Crystal & Functional & Remark & Work of separation per unit area [J/m²] \\
\hline
GeTe (112̄0) (R3m) on top of CdSnP₂ (100) (I4̄2d) & ML-r2SCAN+rVV10 & this method failed a lab check & 0.76 \\
Ca₂SnO₄ (101) (Pbam) on top of Cu (110) (Fm3̄m) & ML-r2SCAN+rVV10 & this method failed a lab check & 1.54 \\
SrCaSn (100) (Pnma) on top of ZnO (112̄0) (P6₃mc), coincidence cell 3 & ML-r2SCAN+rVV10 & this method failed a lab check & 1.57 \\
MnGa (101) (P4/mmm) on top of Ge₂Sb₂Te₅ (0001) (P3̄m1) & ML-r2SCAN+rVV10 & this method failed a lab check & 0.77 \\
NbSb₂ (001) (C2/m) on top of LaOBr (001) (P4/nmm) & ML-r2SCAN+rVV10 & this method failed a lab check & 0.51 \\
Li (111) (Im3̄m) on top of MgH₂ (110) (P4₂/mnm) & ML-r2SCAN+rVV10 & this method failed a lab check & 0.84 \\
Zr₃GeO₈ (001) (I4̄2m) on top of Er₂O₂Se (0001) (P3̄m1) & ML-r2SCAN+rVV10 & this method failed a lab check & 2.15 \\
Ba₂Nb₅O₉ (001) (P4/mmm) on top of CaO (100) (Fm3̄m) & ML-r2SCAN+rVV10 & this method failed a lab check & 1.03 \\